Within ML-r2SCAN+rVV10, P42/nmc ZrO2(001) on P63mc CdS(11-20) (remark: this method failed a lab check) is found to have a work of separation of 0.60 J/m².
the BaAgP(0001) [P6$_3$/mmc]/Nb$_3$B$_4$(001) [Immm] interface was studied in ML-r2SCAN+rVV10 (remark: this method failed a lab check), where its work of separation equals 1.34 J/m².
Within ML-r2SCAN+rVV10, R-3m B6P(10-11) on R-3m CaUO4(01-12) (remark: this method failed a lab check) is found to have a work of separation of 2.14 J/m².
Within ML-r2SCAN+rVV10, the Nb$_6$C$_5$(11$\bar{1}$) [C2/m]/PdGe(011) [Pnma] interface (remark: this method failed a lab check) is found to have a work of separation of 2.77 J/m².
the YTaO$_4$(010) [P2/c]/CaF$_2$(111) [Fm$\bar{3}$m] interface was studied in ML-r2SCAN+rVV10 (remark: this method failed a lab check), where its work of separation equals 0.93 J/m².
Within ML-r2SCAN+rVV10, Fd-3m ScNi2(100) on Cmce BaB2Se6(001) (remark: this method failed a lab check) is found to have a work of separation of 2.69 J/m².
the Ti$_2$AlC(0001) [P6$_3$/mmc]/ScInN$_2$(010) [Pmc2$_1$] [wurtzite (10-10)] interface was studied in ML-r2SCAN+rVV10 (remark: this method failed a lab check), where its work of separation equals 3.89 J/m².
the PtGe$_2$(110) [Pnnm]/Ta$_3$N$_5$(023) [Cmcm] interface was studied in ML-r2SCAN+rVV10 (remark: this method failed a lab check), where its work of separation equals 1.25 J/m².
the CrCl$_3$(0001) [R$\bar{3}$]/Ba$_3$V$_2$O$_8$(0001) [R$\bar{3}$m] interface was studied in ML-r2SCAN+rVV10 (remark: this method failed a lab check), where its work of separation equals 0.26 J/m².
Within ML-r2SCAN+rVV10, the NbP(001) [I4$_1$md]/Ti$_5$Si$_3$(10$\bar{1}$1) [P6$_3$/mcm] interface (remark: this method failed a lab check) is found to have a work of separation of 4.22 J/m².
Fd-3m Lu2Ti2O7(110) on Pnma SrGd2O4(001) was studied in ML-r2SCAN+rVV10 (remark: this method failed a lab check), where its work of separation equals 1.43 J/m².
Within ML-r2SCAN+rVV10, the Ba$_4$As$_2$O(001) [I4/mmm]/Rb$_2$PtS$_2$(001) [Immm] interface, coincidence cell 3 (remark: this method failed a lab check) is found to have a work of separation of 0.52 J/m².
Within ML-r2SCAN+rVV10, the Pd$_4$Se(100) [P$\bar{4}$2$_1$c]/LaTe(100) [Fm$\bar{3}$m] interface (remark: this method failed a lab check) is found to have a work of separation of 2.73 J/m².
the Ge$_2$Sb$_2$Te$_5$(0001) [P$\bar{3}$m1]/GaP(111)B [F$\bar{4}$3m] interface, coincidence cell 2 was studied in ML-r2SCAN+rVV10 (remark: this method failed a lab check), where its work of separation equals 0.45 J/m².
Within ML-r2SCAN+rVV10, the Pb(100) [Fm$\bar{3}$m]/CaSnO$_3$(001) [Pnma] interface (remark: this method failed a lab check) is found to have a work of separation of 0.83 J/m².
Within ML-r2SCAN+rVV10, the MgTe$_2$(110) [Pa$\bar{3}$]/AlSb(110) [F$\bar{4}$3m] interface (remark: this method failed a lab check) is found to have a work of separation of 0.86 J/m².
Within ML-r2SCAN+rVV10, Cmc21 Si2N2O(010) on Fm-3m PbTe(110), fit 2 (remark: this method failed a lab check) is found to have a work of separation of 0.94 J/m².
the Nb$_3$Pt(100) [Pm$\bar{3}$n]/WSi$_2$(101) [I4/mmm] interface, coincidence cell 2 was studied in ML-r2SCAN+rVV10 (remark: this method failed a lab check), where its work of separation equals 4.18 J/m².
Within ML-r2SCAN+rVV10, the CaTiO$_3$(010) [Pnma]/SrMg$_2$As$_2$(0001) [P$\bar{3}$m1] interface (remark: this method failed a lab check) is found to have a work of separation of 1.44 J/m².
Within ML-r2SCAN+rVV10, the ZnO(11$\bar{2}$0) [P6$_3$mc]/Cu$_3$VSe$_4$(110) [P$\bar{4}$3m] interface (remark: this method failed a lab check) is found to have a work of separation of 0.81 J/m².
the Sb$_2$Te$_3$(0001) [R$\bar{3}$m]/La$_2$O$_2$S(0001) [P$\bar{3}$m1] interface, coincidence cell 2 was studied in ML-r2SCAN+rVV10 (remark: this method failed a lab check), where its work of separation equals 0.32 J/m².
Within ML-r2SCAN+rVV10, P4/nmm BiOBr(001) on R-3m NaN3(01-12) (remark: this method failed a lab check) is found to have a work of separation of 0.19 J/m².
the SrSe(100) [Fm$\bar{3}$m]/PtSn$_2$(110) [Fm$\bar{3}$m] interface was studied in ML-r2SCAN+rVV10 (remark: this method failed a lab check), where its work of separation equals 0.53 J/m².
Within ML-r2SCAN+rVV10, the YN(100) [Fm$\bar{3}$m]/PrAlO$_3$(11$\bar{2}$0) [R$\bar{3}$c] interface (remark: this method failed a lab check) is found to have a work of separation of 1.06 J/m².
Within ML-r2SCAN+rVV10, the YRh$_2$(100) [Fd$\bar{3}$m]/SrS(100) [Fm$\bar{3}$m] interface (remark: this method failed a lab check) is found to have a work of separation of 1.32 J/m².
the HfMo$_2$(100) [Fd$\bar{3}$m]/BaZnOS(010) [Cmcm] interface was studied in ML-r2SCAN+rVV10 (remark: this method failed a lab check), where its work of separation equals 1.80 J/m².
I41/amd Mo2N(001) on C2/c CaAl4O7(100) was studied in ML-r2SCAN+rVV10 (remark: this method failed a lab check), where its work of separation equals 1.21 J/m².
Within ML-r2SCAN+rVV10, P6/mmm YB2(10-11) on P63/mmc MoSe2(0001) (remark: this method failed a lab check) is found to have a work of separation of 0.82 J/m².
Within ML-r2SCAN+rVV10, the Mo(110) [Im$\bar{3}$m]/SrO(100) [Fm$\bar{3}$m] interface (remark: this method failed a lab check) is found to have a work of separation of 1.04 J/m².
the NbSe$_2$(0001) [P6$_3$/mmc]/Ti$_9$Se$_2$(010) [Pbam] interface was studied in ML-r2SCAN+rVV10 (remark: this method failed a lab check), where its work of separation equals 1.67 J/m².
the BaS$_3$(001) [P$\bar{4}$2$_1$m]/Ba$_5$Nb$_4$O$_{15}$(0001) [P$\bar{3}$m1] interface was studied in ML-r2SCAN+rVV10 (remark: this method failed a lab check), where its work of separation equals 0.30 J/m².
the Ni$_3$Sn$_4$(20$\bar{1}$) [C2/m]/TiGe$_2$(111) [Fddd] interface was studied in ML-r2SCAN+rVV10 (remark: this method failed a lab check), where its work of separation equals 2.00 J/m².